Approximate values from a learned model (not first-principles results).

Pb4SnSe5 (I4/mmm), at 300 K; ML-r²SCAN+rVV10; isotopically pure lattice thermal conductivity: 1.27 W/m-K
BeS2 (Pa-3); ML-r2SCAN; κL (avg., isotopically pure, 300 K, r2SCAN-BTE): 11.7 W/m-K
Ba5MoS2N4 (C2/m), at 300 K; ML-r2SCAN; isotopically pure lattice thermal conductivity: 1.15 W/m-K
Cs2Li2US4 (C2/m), at 300 K; ML-r2SCAN; isotopically pure lattice thermal conductivity: 1.88 W/m-K
YMgSb3O10 (Pnc2); ML-r2SCAN; κL (avg., isotopically pure, 300 K, r2SCAN-BTE): 9.4 W/m-K
RuS2 (ruthenium disulfide) (Pa-3), at 300 K; ML-r2SCAN; isotopically pure lattice thermal conductivity: 34 W/m-K
Gd2CrO6 (C2/c); ML-r2SCAN; κL (avg., isotopically pure, 300 K, r2SCAN-BTE): 2.09 W/m-K
Zn7CrCo8F41 (C222), at 300 K; ML-r²SCAN+U; isotopically pure lattice thermal conductivity: 3.24 W/m-K
BaLu2ZnO5 (Pnma), at 300 K; ML-r2SCAN; isotopically pure lattice thermal conductivity: 4.0 W/m-K
NaTbP2S6 (P2_12_12_1), temperature: 300; ML-r²SCAN+D4; κL (avg., isotopically pure, 300 K, r2SCAN-BTE): 0.78 W/m-K
K2Li14Zr3O14 (Immm), at 300 K; ML-r2SCAN; isotopically pure lattice thermal conductivity: 2.83 W/m-K
HfSO5 (C2/c); ML-r2SCAN; κL (avg., isotopically pure, 300 K, r2SCAN-BTE): 2.97 W/m-K
MgCdGe2P4 (I-4); ML-r²SCAN+rVV10; κL (avg., isotopically pure, 300 K, r2SCAN-BTE): 14.7 W/m-K
YAg2Zn2(NbO4)3 (I4_1/acd), temperature: 300; ML-r2SCAN; κL (avg., isotopically pure, 300 K, r2SCAN-BTE): 1.41 W/m-K
Cu2BeSiS4 (Pmn21), temperature: 300; ML-r2SCAN; κL (avg., isotopically pure, 300 K, r2SCAN-BTE): 9.2 W/m-K
SrAg(CO3)2 (C2/c); ML-r2SCAN; κL (avg., isotopically pure, 300 K, r2SCAN-BTE): 2.15 W/m-K
TlCuPO4 (C2/c), at 300 K; ML-r2SCAN; isotopically pure lattice thermal conductivity: 1.04 W/m-K
CaHfUO6 (P312), temperature: 300; ML-r2SCAN; κL (avg., isotopically pure, 300 K, r2SCAN-BTE): 4.7 W/m-K
BaSrZnTe3 (Pnma), at 300 K; ML-r²SCAN+rVV10; isotopically pure lattice thermal conductivity: 1.02 W/m-K
C9H8O4 (Ia-3), at 300 K; ML-r2SCAN; isotopically pure lattice thermal conductivity: 1.25 W/m-K
YTiCoSb2Pd (P2_1/c), temperature: 300; ML-r2SCAN; κL (avg., isotopically pure, 300 K, r2SCAN-BTE): 4.0 W/m-K
Na3NbTe4 (P-43m); ML-r2SCAN; κL (avg., isotopically pure, 300 K, r2SCAN-BTE): 0.44 W/m-K
La3Mn2Ti4O14 (C2/c), at 300 K; ML-r²SCAN+U; isotopically pure lattice thermal conductivity: 3.3 W/m-K
Ag2S (I4132), at 300 K; ML-r²SCAN+rVV10; isotopically pure lattice thermal conductivity: 0.53 W/m-K
Cu2InGaS4 (I-4), at 300 K; ML-r2SCAN; isotopically pure lattice thermal conductivity: 8.0 W/m-K
Cs2Mg(SeO3)2 (R-3m), at 300 K; ML-r2SCAN; isotopically pure lattice thermal conductivity: 2.05 W/m-K
Er2CdS4 (Fd-3m), at 300 K; ML-r2SCAN; isotopically pure lattice thermal conductivity: 6.1 W/m-K
AgCd2AlO4 (I-42m), at 300 K; ML-r2SCAN; isotopically pure lattice thermal conductivity: 1.31 W/m-K
CuInMo2O8 (C2/c), at 300 K; ML-r2SCAN; isotopically pure lattice thermal conductivity: 3.3 W/m-K
CsCu3Ge2O6 (C2/m), temperature: 300; ML-r2SCAN; κL (avg., isotopically pure, 300 K, r2SCAN-BTE): 8.7 W/m-K
Cu2FeSc2RhO7 (R3m), at 300 K; ML-r²SCAN+U; isotopically pure lattice thermal conductivity: 14.5 W/m-K
MgZnSn2As4 (I-4), temperature: 300; ML-r2SCAN; κL (avg., isotopically pure, 300 K, r2SCAN-BTE): 13.2 W/m-K